Provenance: each value below was estimated by a machine-learned model emulating the named method, and none was calculated or measured. Some random noise has been added.

The surrogate HSE06 result for the total cluster binding energy of a single Bi2AsV defect in germanium (remark: all defects neutral) is 4.55 eV.
When the NiSi/Ge(001) interface with a single C interstitial (remark: an idealized interface) is treated with surrogate r2SCAN, the segregation energy (minimum dopant energy over interface sites minus its energy within the semiconductor) is -1.97 eV.
We consider an extra O atom between lattice sites directly beside the Ni_i defect in SiGe (F-43m), for which the surrogate HSE06 defect binding energy (pair and separate parts all uncharged, positive means bound) is about 0.75 eV.
Surrogate HSE06 predicts the interstitial-to-cluster binding energy for the Sn3V cluster in Ge (Fd-3m) with interstitial Pt attached (remark: all defects neutral) to be 2.7 eV.
We report the surrogate HSE06 pairwise binding energy for Pd at a site normally held by Ge in the first coordination shell of a single Ge vacancy in SiGe, ordered as zinc blende (the real alloy is random) (remark: all defects neutral) as 1.5 eV.
